ML-r²SCAN+rVV10 gives Cs3Sm3Ti2Te4O24 (P3121) a formation energy of -2.21 eV/atom.
ML-HSE06 gives Ba2LaAlO5 (Fmmm) a formation energy of -3.08 eV/atom.